Values estimated by a neural network for possibly hypothetical materials.

With ML-r²SCAN+rVV10, we obtain for amorphous Sr59Ti20Al13Si8 oxynitride with 21% N (remark: a learned potential made the glass) a formation energy of -2.83 eV atom⁻¹. With ML-r²SCAN+rVV10, we obtain for non-crystalline Te₀.₄₄Ge₀.₂₉Pb₀.₂₇O₁.₇₃ (remark: a learned potential made the glass) a formation energy of -1.36 eV atom⁻¹. Calculations on amorphous Al41Pb33W14Te12 oxide with ML-r²SCAN+rVV10 (remark: a learned potential made the glass) yield a formation energy of -2.26 eV atom⁻¹. With ML-r²SCAN+rVV10, we obtain for non-crystalline Sn₀.₅₇Al₀.₂₃In₀.₂O₁.₇₈ (remark: a learned potential made the glass) a formation energy of -2.05 eV atom⁻¹.